Calculated results with some random noise added

Calculations on Ca on Zr's site next to Sr on Zr's site in monoclinic ZrO2 in P21/c with approximate HSE06 (remark: the host may rearrange around Ca_Zr–Sr_Zr(0); the host may rearrange around Ca_Zr–Sr_Zr(-2)) yield a (0/2-) thermodynamic transition level above the valence band edge of 1.81 eV.
Calculations on S on C's site next to a vacancy of Si in 4H-SiC in P63mc with approximate HSE06 (remark: S_C–v_Si can rearrange into a lower defect) yield a (+/0) thermodynamic transition level above the valence band edge of 0.9 eV.
With approximate HSE06, we obtain for the Hf_La-Si_La complex in A-type lanthanum sesquioxide (remark: the host may rearrange around Hf_La–Si_La(+4); the host may rearrange around Hf_La–Si_La(+5)) a (5+/4+) thermodynamic transition level above the valence band edge of 0.25 eV.
Calculations on the F_O-Mg_Al complex in theta-aluminum(III) oxide in C2/m, #12 with approximate HSE06 yield a (0/2-) thermodynamic transition level above the valence band edge of 6.33 eV.